Rough figures, taken from calculations and perturbed at random

- hafnon, HfSiO4, nearest-neighbor pair of substitutional N on the O sublattice and a N_O substitution: approximate HSE06 (remark: the host may rearrange around N_O–N_O(+3)) complex binding energy, N_O(+1) + N_O(+2) → N_O–N_O(+3) 3.79 eV
- CuAu-I ordered InGaAs2 in P-4m2, nearest-neighbour pair of a single Sn atom replacing In and a vacancy left by a missing As atom, an ordered alloy: approximate HSE06 binding energy with pair and constituents neutral -0.05 eV